Calculated results with some random noise added

{"compound": "m-ZrO2", "system": "Al on the Zr sublattice in the first coordination shell of substitutional Al on the Zr site", "method": "approximate HSE06", "transition level below conduction band (0/-2) [eV]": 3.54}
{"compound": "HfZrO4", "space_group": "Pc", "system": "Ta_Hf-V_Zr pair, an ordered alloy", "method": "approximate HSE06", "remark": "Ta_Hf–v_Zr can rearrange into a lower defect", "energy of the -3/-4 transition below the conduction band bottom [eV]": 0.05}